- PbUGeO6·H2O in P21/c: ML-DFT-r2SCAN mean electron mass 29 electron masses
- glassy SiCN:H (35 at.% Si, 22 at.% C, 36 at.% N and 7 at.% H, density 2.686 g/cm³): ML-r²SCAN+rVV10 (remark: a learned potential made the glass) formation energy -0.50 eV/atom
- Mn5Ni5Ga2 in Amm2: ML-DFT-r2SCAN energy of formation -0.28 eV per atom
- Nb4PS4 in I4/mcm, neutral S vacancy, S-rich chemical potentials: ML-DFT-r2SCAN defect formation energy 3.06 eV
- AlGaW3O12 in C2: ML-DFT-r2SCAN (remark: without LO-TO splitting) top optical phonon 1044 cm⁻¹
- Nb2PdGa3(10-10) in P63/mmc: ML-r²SCAN+rVV10 surface energy 2.05 J/m²
- chalcopyrite GaAgTe2: ML-r²SCAN+rVV10 shear modulus 17.2 GPa
- ZnGaPS in R3m: ML-r²SCANh (remark: without LO-TO splitting) top optical phonon 382 cm⁻¹
- glassy B16.8Y15.1Sr10.1O58: ML-r²SCAN+rVV10 (remark: a learned potential made the glass) Young's modulus 73 GPa
- Sc3N2(0001) in P-3m1: ML-DFT-r2SCAN work function 4.37 eV
- LaNiSiAl2 in P1: ML-DFT-r2SCAN bulk modulus 97 GPa
- glassy Al17.8Si13.9P3.9O64.3: ML-DFT-r2SCAN (remark: a learned potential made the glass) static dielectric constant 5.39
- Eu4As2O(100) in P-4m2: ML-DFT-r2SCAN work function 2.36 eV
- C4H8Cs2N4InO10(11-1) in P21/c, from the bulk band edges: ML-r²SCAN+U+rVV10 ionization potential 5.91 eV
- glassy GeAsTeS (atomic ratio Ge:As:Te:S = 23:19:42:16): an ML model of a learned potential density 4.71 g/cm³
- hexagonal niobium nitride (10-12)/cubic magnesium sulfide (100) interface, fit 2: ML-r²SCAN+rVV10 with HSE06 band edges (remark: this method failed a lab check) electron barrier 0.95 eV